Within ML-r2SCAN, sodium calcium gallium phosphide (Na3Ca3GaP4) (P6_3mc, no. 186) is found to have a hole mass of 0.59 m_e.